Approximate values: calculated results with some random noise added.

Turning to the As2S3(010) (P21/c)/MgTe2(110) (Pa-3) interface, the approximate r²SCAN+rVV10 with HSE06 band edges valence offset (film less substrate) amounts to -1.2 eV.
For P21 Te2O5(10-1) on P63/mmc MoTe2(0001), the approximate r²SCAN+rVV10 with HSE06 band edges valence offset (film less substrate) is about -2.8 eV.
Turning to the Mg2GeO4(111) (Fd-3m)/MgBe2N2(0001) (P-3m1) interface, the approximate r²SCAN+rVV10 with HSE06 band edges valence offset (film less substrate) amounts to -2.89 eV.
Result for Pnma GeSe(100) on I4/mmm Ca4Bi2O(001), approximate r²SCAN+rVV10 with HSE06 band edges level, valence offset (film less substrate): about -0.57 eV.
Result for the CuAlS2(101) (I-42d)/LaTaO4(100) (P21/c) interface, approximate r²SCAN+rVV10 with HSE06 band edges level, valence offset (film less substrate): 1.2 eV.
The valence offset (film less substrate) obtained with approximate r²SCAN+rVV10 with HSE06 band edges for the SrTiO3(110) (Pm-3m)/AlP(110) (F-43m) interface is -2.81 eV.
Estimated valence offset (film less substrate) for the Ca4Sb2O(001) (I4/mmm)/ZnCO3(10-14) (R-3c) interface (approximate r²SCAN+rVV10 with HSE06 band edges): about 3.2 eV.
In the case of P63mc InN(11-20) on P4/nmm SrHBr(001), the valence offset (film less substrate) from approximate r²SCAN+rVV10 with HSE06 band edges is about 0.60 eV.
System: Fm-3m CaSe(100) on Fm-3m LiI(100); functional: approximate r²SCAN+rVV10 with HSE06 band edges; valence offset (film less substrate): about 0.7 eV.
For the ZnGeN2(010) (Pna21)/InGaP2(112) (P-4m2) [zincblende (110)] interface, the valence offset (film less substrate) at the approximate r²SCAN+rVV10 with HSE06 band edges level of theory is about -1.00 eV.
We report the approximate r²SCAN+rVV10 with HSE06 band edges valence offset (film less substrate) for the CaCd2P2(0001) (P-3m1)/Sb2S3(100) (Pnma) interface as 1.53 eV.
The short answer is that the approximate r²SCAN+rVV10 with HSE06 band edges valence offset (film less substrate) for the Y3Al5O12(110) (Ia-3d)/AlSb(110) (F-43m) interface is about -3.9 eV.
The valence offset (film less substrate) obtained with approximate r²SCAN+rVV10 with HSE06 band edges for P41212 SiO2(100) on I4/mcm RbN3(112) is -1.84 eV.
Within the approximate r²SCAN+rVV10 with HSE06 band edges approximation, the valence offset (film less substrate) for P4/nmm SnO(001) on P-4m2 InGaP2(100) [zincblende (110)] takes the value 0.4 eV.
The table lists the approximate r²SCAN+rVV10 with HSE06 band edges valence offset (film less substrate) for the AlSb(110) (F-43m)/RbI(100) (Fm-3m) interface as about 2.4 eV.
For P-3c1 Mg4Ta2O9(0001) on F-43m ZnTe(111)B, approximate r²SCAN+rVV10 with HSE06 band edges gives the valence offset (film less substrate) as about -2.68 eV.
